Estimated by a model fitted to DFT

- Pm-3m LuMg(110) on P63/mmc Ti(0001): estimated r2SCAN+rVV10 work of separation 3.1 J/m²
- CoGa₃ (001)/Cu₂ZnSiS₄ (110): estimated r2SCAN+rVV10 (remark: this method failed a lab check: work of separation) work of separation 1 J/m²
- Nb₂C (100)/WSe₂ (0001): estimated r2SCAN+rVV10 (remark: this method failed a lab check: work of separation) work of separation 1.3 J/m²
- Ni (111)/BaWO₄ (101): estimated r2SCAN+rVV10 (remark: this method failed a lab check: work of separation) work of separation 0.6 J/m²
- ScPd₃ (100)/CuMnAs (001): estimated r2SCAN+rVV10 work of separation 4.1 J/m²
- W₂B (101)/Al (100): estimated r2SCAN+rVV10 work of separation 4.3 J/m²
- PbI₂ (0001) [4H polytype]/K₃Bi (0001): estimated r2SCAN+rVV10 work of separation 0.2 J/m²
- Hf₂S (0001)/LiZn (100): estimated r2SCAN+rVV10 work of separation 2.5 J/m²
- Mg (0001)/NbSi₂ (101̄0): estimated r2SCAN+rVV10 work of separation 1.9 J/m²
- Fm-3m AgBr(100) on R-3m Ba3Nb2O8(01-12): estimated r2SCAN+rVV10 work of separation 0.6 J/m²
- hexagonal La (0001)/MgTiO₃ (011̄2): estimated r2SCAN+rVV10 (remark: this method failed a lab check: work of separation) work of separation 1.6 J/m²
- HfH₂ (112)/rhombohedral Al₂O₃ (0001): estimated r2SCAN+rVV10 (remark: this method failed a lab check: work of separation) work of separation 1.9 J/m²
- RuAl (110)/SnTe (110): estimated r2SCAN+rVV10 (remark: this method failed a lab check: work of separation) work of separation 2 J/m²
- YZn (100)/NaI (110): estimated r2SCAN+rVV10 (remark: this method failed a lab check: work of separation) work of separation 0.6 J/m²
- LaGa₂ (0001)/Ti₃Al (101̄0): estimated r2SCAN+rVV10 work of separation 3.4 J/m²
- R-3m Bi(01-12) on R-3m RbLuS2(0001): estimated r2SCAN+rVV10 (remark: this method failed a lab check: work of separation) work of separation 0.2 J/m²
- Cu₃Au (110)/MgGeN₂ (010): estimated r2SCAN+rVV10 (remark: this method failed a lab check: work of separation) work of separation 1.8 J/m²
- Pt₂Ge₃ (100)/PrMg (110): estimated r2SCAN+rVV10 work of separation 2.9 J/m²
- Fd-3m ZrMo2(100) on Fd-3m ZrW2(100): estimated r2SCAN+rVV10 work of separation 6.8 J/m²
- Ti₂InN (0001)/LaNi₂ (111): estimated r2SCAN+rVV10 work of separation 3.1 J/m²
- Sr₃Sn₂O₇ (100)/PdS₂ (001): estimated r2SCAN+rVV10 work of separation 0.6 J/m²
- InGaO₃ (0001)/cubic SrZrO₃ (110): estimated r2SCAN+rVV10 work of separation 2 J/m²
- MgB-ended MgB₂ (101̄4)–TiAl (101) interface: estimated r2SCAN+rVV10 (remark: this method has passed no lab check, and failed one on pairs that react) work of separation 2.7 J/m²
- Pd₂Ge (112̄1)/Cu (110): estimated r2SCAN+rVV10 work of separation 2.8 J/m²
- Pt₃Te₄ (0001)/AuZn (111): estimated r2SCAN+rVV10 work of separation 1 J/m²
- TlSbTe₂ (101̄4)/PbTe (100): estimated r2SCAN+rVV10 work of separation 0.7 J/m²
- B (101̄1)/tetragonal PbTiO₃ (100): estimated r2SCAN+rVV10 work of separation 2.4 J/m²
- ScPt₃ (100)/PtP₂ (100): estimated r2SCAN+rVV10 (remark: this method failed a lab check: work of separation) work of separation 3.8 J/m²
- Ta₂C (011̄1)/Sc₃InN (110): estimated r2SCAN+rVV10 work of separation 2.2 J/m²
- VTc (100)/ScS (100): estimated r2SCAN+rVV10 work of separation 2.6 J/m²
- P63/mmc Sr(10-11) on Pm-3n V3Sn(110): estimated r2SCAN+rVV10 work of separation 2.1 J/m²
- ZnSnP₂ (110)/Mg₂Ge (110): estimated r2SCAN+rVV10 work of separation 1.4 J/m²